Output of a DFT surrogate for possibly hypothetical materials (not simulated directly).

Task: estimate the ML-r2SCAN+rVV10 result for MgHg4SSe4 (space group I-4).
Answer: shear modulus μ 13.6 GPa

Q: What does ML-HSE06 hybrid DFT give for the (01-12) face of Y6GaO4F13 (space group R-3, no. 148) (from the bulk band edges)?
A: The IP is 8.19 eV.

Q: What does ML-r2SCAN+rVV10 give for Co and In on each other's sites in Ba2CoInS5 (space group P3m1) (charge: 0)?
A: The close anti-site pair energy is 0.54 eV.

Q: What does ML-r2SCAN meta-GGA give for Ca3Sn3O4 (space group R3, no. 146)?
A: The formation energy is -2.11 eV per atom.